Machine-learning estimates, not calculations

Within surrogate r²SCAN+rVV10, P42/mnm IrO2(100) on Pnma NdGaO3(100) (remark: this method failed a lab check: work of separation) is found to have a work of separation W_sep of 3.1 J/m2.

Within surrogate r²SCAN+rVV10, hexagonal AlN (10-10)/tetragonal CaMoO4 (101) is found to have a work of separation W_sep of 1.4 J/m2.

Within surrogate r²SCAN+rVV10, fluorite CaF2 (111)/rhombohedral Ba3As2O8 (0001) is found to have a work of separation W_sep of 0.3 J/m2.

Within surrogate r²SCAN+rVV10, cubic Mo3Si (110)/tetragonal LaCuOSe (100) (remark: this method failed a lab check: work of separation) is found to have a work of separation W_sep of 2.3 J/m2.

Pnma Pt2Ge3(100) on Imma MgB7(001) was studied in surrogate r²SCAN+rVV10 (remark: this method failed a lab check: work of separation), where its work of separation W_sep equals 3.2 J/m2.

rhombohedral Ni3C (01-12)/hexagonal TaSi2 (10-11) was studied in surrogate r²SCAN+rVV10, where its work of separation W_sep equals 4.4 J/m2.

Within surrogate r²SCAN+rVV10, cubic NbRuSb (100)/zinc-blende AlSb (100) is found to have a work of separation W_sep of 2.2 J/m2.

cubic LaNi2 (100)/tetragonal BiOF (001) was studied in surrogate r²SCAN+rVV10 (remark: this method failed a lab check: work of separation), where its work of separation W_sep equals 1.2 J/m2.

A15 Nb3Au (110)/hexagonal MoC (10-10) was studied in surrogate r²SCAN+rVV10, where its work of separation W_sep equals 5.7 J/m2.

Within surrogate r²SCAN+rVV10, cubic BaMoO3 (111)/palmierite-type Ba3V2O8 (0001) (remark: this method failed a lab check: work of separation) is found to have a work of separation W_sep of 2.4 J/m2.

tetragonal Ta2Si (101)/cubic Yb (111) was studied in surrogate r²SCAN+rVV10, where its work of separation W_sep equals 2.3 J/m2.

Within surrogate r²SCAN+rVV10, A15 Cr3Si (100)/cubic Xe (110) (remark: this method failed a lab check: work of separation) is found to have a work of separation W_sep of 0.3 J/m2.

Pm-3m CsBr(110) on P2/c ScTaO4(110) was studied in surrogate r²SCAN+rVV10, where its work of separation W_sep equals 0.4 J/m2.

Within surrogate r²SCAN+rVV10, cubic RhSi (111)/rhombohedral Sb (0001) is found to have a work of separation W_sep of 1.7 J/m2.

Within surrogate r²SCAN+rVV10, P21/m Pt6Si5(001) on P63/mmc AuSn(10-11) is found to have a work of separation W_sep of 2.1 J/m2.

Within surrogate r²SCAN+rVV10, cubic FeCo (110)/TaN (10-11) [P-6m2] is found to have a work of separation W_sep of 4.4 J/m2.

Within surrogate r²SCAN+rVV10, pyrochlore Bi2Ru2O7 (100)/HfO2 (010) [Pbca] (remark: this method failed a lab check: work of separation) is found to have a work of separation W_sep of 1.8 J/m2.

orthorhombic Ni2Ge (101)/hexagonal Y5Ge3 (0001) was studied in surrogate r²SCAN+rVV10, where its work of separation W_sep equals 2.9 J/m2.

CsCl-type TbZn (110)/hexagonal PbI2 (0001) [4H polytype] was studied in surrogate r²SCAN+rVV10 (remark: this method failed a lab check: work of separation), where its work of separation W_sep equals 1 J/m2.

Within surrogate r²SCAN+rVV10, Cmcm Hf3AlN(001) on Fm-3m NaBr(110) (remark: this method failed a lab check: work of separation) is found to have a work of separation W_sep of 0.9 J/m2.

P213 RhSi(100) on Pm-3n V3Ge(100) was studied in surrogate r²SCAN+rVV10, where its work of separation W_sep equals 4 J/m2.

rhombohedral LiPb (11-20)/orthorhombic Mg2SiO4 (100) was studied in surrogate r²SCAN+rVV10 (remark: this method failed a lab check: work of separation), where its work of separation W_sep equals 1.1 J/m2.

Nb (110)/N-terminated Ti3AlN (001) was studied in surrogate r²SCAN+rVV10 (remark: this method has passed no lab check, and failed one on pairs that react), where its work of separation W_sep equals 3.6 J/m2.

hexagonal V2AlC (0001)/orthorhombic VB (010) was studied in surrogate r²SCAN+rVV10, where its work of separation W_sep equals 6 J/m2.

Within surrogate r²SCAN+rVV10, hexagonal Pt2Ge (10-10)/cubic V3Sb (100) is found to have a work of separation W_sep of 4.3 J/m2.

Within surrogate r²SCAN+rVV10, tetragonal FePt (001)/cubic SrTiO3 (110) (remark: this method failed a lab check: work of separation) is found to have a work of separation W_sep of 1.7 J/m2.

monoclinic MoO2 (010)/rhombohedral Bi4Se3 (0001) was studied in surrogate r²SCAN+rVV10, where its work of separation W_sep equals 0.4 J/m2.

F-43m YNiSb(110) on F-43m TbNiSb(110) was studied in surrogate r²SCAN+rVV10, where its work of separation W_sep equals 2.8 J/m2.

Within surrogate r²SCAN+rVV10, Fm-3m Pt(110) on R32 Ni3Se2(10-11) is found to have a work of separation W_sep of 2.4 J/m2.

β-Ta2N (0001)/trigonal Ti3O (10-10) was studied in surrogate r²SCAN+rVV10, where its work of separation W_sep equals 4.4 J/m2.

P-6m2 LiPd(0001) on I41/amd Mo2N(101) was studied in surrogate r²SCAN+rVV10, where its work of separation W_sep equals 3.8 J/m2.

cubic Cu3NbSe4 (100)/rhombohedral NaInS2 (10-14) was studied in surrogate r²SCAN+rVV10, where its work of separation W_sep equals 0.8 J/m2.